# ML estimates for possibly hypothetical materials

ML-r2SCAN run on Sr4AlNiRh6 [R-3m] finished: interconnect figure of merit ρλ = 19.5 ×10⁻¹⁶ Ω m²
ML-r2SCAN run on Rh2Co [Fddd] finished: interconnect figure of merit ρλ = 8.1 ×10⁻¹⁶ Ω m²
ML-r2SCAN run on ZrRh [Cmmm] finished: interconnect figure of merit ρλ = 12.6 ×10⁻¹⁶ Ω m²
ML-r2SCAN run on SrRhPdAl5 [Imm2] finished: interconnect figure of merit ρλ = 14.5 ×10⁻¹⁶ Ω m²
ML-r2SCAN+U run on AgMnF5 [P-1] finished: interconnect figure of merit ρλ = 70 ×10⁻¹⁶ Ω m²
ML-r2SCAN run on BaCaPt2Hf2 [Fmm2] finished: interconnect figure of merit ρλ = 22.2 ×10⁻¹⁶ Ω m²
ML-r2SCAN run on TbZnSi [I4/mmm] finished: interconnect figure of merit ρλ = 20.1 ×10⁻¹⁶ Ω m²
ML-r2SCAN run on SmCo2C2 [I4/mmm] finished: interconnect figure of merit ρλ = 12.4 ×10⁻¹⁶ Ω m²
ML-r2SCAN run on GaC [Cmcm] finished: interconnect figure of merit ρλ = 18.5 ×10⁻¹⁶ Ω m²
ML-r2SCAN run on Y6Pd2Zn [Immm] finished: interconnect figure of merit ρλ = 35.1 ×10⁻¹⁶ Ω m²
ML-r2SCAN run on Pd6AlGe [I-42m] finished: interconnect figure of merit ρλ = 14.9 ×10⁻¹⁶ Ω m²
ML-r2SCAN run on Ag4Te3Sn [Immm] finished: interconnect figure of merit ρλ = 40.3 ×10⁻¹⁶ Ω m²